Crystal & Symmetry & Functional & Remark & top zone-centre optical mode [cm^-1] \\
\hline
TaCuBaSe4 & P21/m & ML-r²SCAN+rVV10 & without LO-TO splitting & 295 \\